# Values estimated by a neural network for materials that may not exist (not simulated directly)

With ML-r²SCAN, we obtain for triclinic Rb2AgCr2O8·2H2O in P-1 a mh* of 20.9 m_e.